Surrogate-model predictions

zinc-blende InP [F-43m], F on P's site next to Mg on In's site by estimated HSE => binding energy (isolated defects minus complex) for Fermi level at the valence band maximum 1.19 eV
monoclinic ZrO2 [P21/c], I on O's site next to Re on Zr's site by ML-estimated HSE => binding energy (isolated defects minus complex) for (I_O-Re_Zr)²⁻ from I_O⁻ + Re_Zr⁻ 1.45 eV
alpha-quartz GeO2 [P3121], Ti on Ge's site next to interstitial K by ML-estimated HSE => binding energy (isolated defects minus complex) for (Ti_Ge-Kᵢ)⁻ from Ti_Ge⁰ + Kᵢ⁻ 0.4 eV
beta-Si3N4 [P63/m], Na on Si's site next to P on Si's site by estimated HSE => binding energy (isolated defects minus complex) for (Na_Si-P_Si)⁺ from Na_Si⁰ + P_Si⁺ 0.92 eV
α-Al2O3 [R-3c], B on Al's site next to interstitial Li by estimated HSE => binding energy (isolated defects minus complex) for (B_Al-Liᵢ)⁺ from B_Al⁰ + Liᵢ⁺ 0.58 eV
HZO [Pc, monoclinic], Sc_Hf–In_Zr center, atomically ordered alloy by ML-HSE => binding energy (isolated defects minus complex) for (In_Zr-Sc_Hf)²⁺ from In_Zr⁺ + Sc_Hf⁺ 0.73 eV
diamond cubic Si [Fd-3m], As on Si's site next to Ge on Si's site by surrogate HSE => binding energy (isolated defects minus complex) for neutral pair from neutral constituents -0.01 eV
monoclinic HfO2 [P21/c], K on Hf's site next to Sr on Hf's site by ML-estimated HSE => binding energy (isolated defects minus complex) for neutral pair from neutral constituents 1.67 eV
hafnon (hafnium silicate), Si_Hf–Be_Hf center by surrogate HSE => binding energy (isolated defects minus complex) for (Be_Hf-Si_Hf)⁰ from Be_Hf⁰ + Si_Hf⁰ 1.12 eV
zincblende gallium arsenide [F-43m, cubic], Be_Ga–As_Ga center by ML-predicted HSE => binding energy (isolated defects minus complex) for (As_Ga-Be_Ga)⁻ from As_Ga⁰ + Be_Ga⁻ 0.07 eV
c-indium oxide, W_In–Fe_In center by ML-predicted HSE => binding energy (isolated defects minus complex) for (Fe_In-W_In)²⁺ from Fe_In⁻ + W_In³⁺ 1.38 eV
α-quartz silica [P3₂21, trigonal], Kᵢ–Na_Si center by ML-estimated HSE => binding energy (isolated defects minus complex) for Fermi level at the valence band maximum -0.15 eV